Surrogate-model predictions for real and hypothetical materials:

[an ML model of a dielectric-dependent hybrid+SOC] interface of β-Al1.5In0.5O3 with β-AlIn0.5Ga0.5O3, pseudomorphic on β-Ga2O3(001) (remark: this method failed a lab check): CBO (β-AlIn0.5Ga0.5O3 relative to β-Al1.5In0.5O3) = -0.68 eV
[an ML model of a dielectric-dependent hybrid+SOC] interface of KNbO3 with Ba0.5Sr0.5GeO3, pseudomorphic on SrTi0.25Ge0.75O3(001) (remark: this method failed a lab check): CBO (Ba0.5Sr0.5GeO3 relative to KNbO3) = -1.05 eV
[an ML model of a dielectric-dependent hybrid+SOC] interface of PbHfO3 with Ba0.5Sr0.5TiO3, pseudomorphic on Ba0.5Ca0.5GeO3(001) (remark: this method failed a lab check): CBO (Ba0.5Sr0.5TiO3 relative to PbHfO3) = -0.33 eV
[an ML model of a dielectric-dependent hybrid+SOC] interface of β-Ga2O3 with β-Al0.5In0.5GaO3, pseudomorphic on β-In0.25Ga1.75O3(010) (remark: this method failed a lab check): CBO (β-Al0.5In0.5GaO3 relative to β-Ga2O3) = -0.02 eV
[an ML model of a dielectric-dependent hybrid+SOC] interface of Ca0.5Pb0.5HfO3 with BaSnO3, pseudomorphic on K0.5Ag0.5TaO3(001) (remark: this method failed a lab check): CBO (BaSnO3 relative to Ca0.5Pb0.5HfO3) = -2.48 eV
[an ML model of a dielectric-dependent hybrid+SOC] interface of LaGaO3 with Ca0.5Pb0.5Hf0.25Ge0.75O3, pseudomorphic on NaSbO3(001) (remark: this method failed a lab check): CBO (Ca0.5Pb0.5Hf0.25Ge0.75O3 relative to LaGaO3) = -1.11 eV
[an ML model of a dielectric-dependent hybrid+SOC] interface of β-In0.25Ga1.75O3 with β-Al1.25In0.25Ga0.5O3, pseudomorphic on β-Al0.75Ga1.25O3(001) (remark: this method failed a lab check): CBO (β-Al1.25In0.25Ga0.5O3 relative to β-In0.25Ga1.75O3) = 0.86 eV
[an ML model of a dielectric-dependent hybrid+SOC] SrTiO3/SrSn0.5Ti0.5O3 on SrSnO3(001) (remark: this method failed a lab check): CBO (SrSn0.5Ti0.5O3 relative to SrTiO3) = 1.11 eV
[an ML model of a dielectric-dependent hybrid+SOC] PbHf0.5Ge0.5O3/LaAl0.5Sc0.5O3 on BaTiO3(001) (remark: this method failed a lab check): CBO (LaAl0.5Sc0.5O3 relative to PbHf0.5Ge0.5O3) = 2.32 eV
[an ML model of a dielectric-dependent hybrid+SOC] KTaO3/SrSnO3 on SrTiO3(001) (remark: this method failed a lab check): CBO (SrSnO3 relative to KTaO3) = 0.48 eV
[an ML model of a dielectric-dependent hybrid+SOC] interface of KNbO3 with Sr0.5Ca0.5Hf0.25Sn0.75O3, pseudomorphic on BaSn0.5Ge0.5O3(001) (remark: this method failed a lab check): CBO (Sr0.5Ca0.5Hf0.25Sn0.75O3 relative to KNbO3) = 1.89 eV
[an ML model of a dielectric-dependent hybrid+SOC] interface of β-Al0.5Ga1.5O3 with β-In0.5Ga1.5O3, pseudomorphic on β-In0.25Ga1.75O3(001) (remark: this method failed a lab check): CBO (β-In0.5Ga1.5O3 relative to β-Al0.5Ga1.5O3) = -0.59 eV
[an ML model of a dielectric-dependent hybrid+SOC] β-Al1.5In0.5O3/β-Al0.25In0.25Ga1.5O3 on β-Al0.25Ga1.75O3(001) (remark: this method failed a lab check): CBO (β-Al0.25In0.25Ga1.5O3 relative to β-Al1.5In0.5O3) = -0.78 eV
[an ML model of a dielectric-dependent hybrid+SOC] AgSbO3/LaGaO3 on NaTa0.5Sb0.5O3(001) (remark: this method failed a lab check): CBO (LaGaO3 relative to AgSbO3) = 3.91 eV
[an ML model of a dielectric-dependent hybrid+SOC] interface of BiScO3 with KNbO3, pseudomorphic on BaSn0.5Ge0.5O3(001) (remark: this method failed a lab check): CBO (KNbO3 relative to BiScO3) = -1.24 eV
[an ML model of a dielectric-dependent hybrid+SOC] PbHfO3/KTaO3 on LaScO3(001) (remark: this method failed a lab check): CBO (KTaO3 relative to PbHfO3) = -0.52 eV
[an ML model of a dielectric-dependent hybrid+SOC] interface of SrHf0.75Ti0.25O3 with La0.5Y0.5ScO3, pseudomorphic on SrZr0.75Hf0.25O3(001) (remark: this method failed a lab check): CBO (La0.5Y0.5ScO3 relative to SrHf0.75Ti0.25O3) = 1.53 eV
[an ML model of a dielectric-dependent hybrid+SOC] PbHf0.75Ti0.25O3/LaSc0.75Y0.25O3 on Ba0.5Ca0.5HfO3(001) (remark: this method failed a lab check): CBO (LaSc0.75Y0.25O3 relative to PbHf0.75Ti0.25O3) = 2.24 eV
[an ML model of a dielectric-dependent hybrid+SOC] interface of BaZrO3 with Sr0.5Pb0.5Zr0.75Ti0.25O3, pseudomorphic on PrScO3(001) (remark: this method failed a lab check): CBO (Sr0.5Pb0.5Zr0.75Ti0.25O3 relative to BaZrO3) = -0.55 eV
[an ML model of a dielectric-dependent hybrid+SOC] interface of K0.5Ag0.5NbO3 with KTa0.25Sb0.75O3, pseudomorphic on LaYO3(001) (remark: this method failed a lab check): CBO (KTa0.25Sb0.75O3 relative to K0.5Ag0.5NbO3) = -0.78 eV
[an ML model of a dielectric-dependent hybrid+SOC] interface of KNbO3 with Ba0.5Sr0.5TiO3, pseudomorphic on KTa0.25Nb0.75O3(001) (remark: this method failed a lab check): CBO (Ba0.5Sr0.5TiO3 relative to KNbO3) = 0.54 eV
[an ML model of a dielectric-dependent hybrid+SOC] interface of NaTaO3 with KTa0.5Nb0.5O3, pseudomorphic on K0.5Ag0.5NbO3(001) (remark: this method failed a lab check): CBO (KTa0.5Nb0.5O3 relative to NaTaO3) = -0.75 eV
[an ML model of a dielectric-dependent hybrid+SOC] YInO3/CaHfO3 on CaTiO3(001) (remark: this method failed a lab check): CBO (CaHfO3 relative to YInO3) = 1.08 eV
[an ML model of a dielectric-dependent hybrid+SOC] interface of β-Al1.25Ga0.75O3 with β-Al0.75Ga1.25O3, pseudomorphic on β-Al1.25In0.25Ga0.5O3(−201) (remark: this method failed a lab check): CBO (β-Al0.75Ga1.25O3 relative to β-Al1.25Ga0.75O3) = -0.46 eV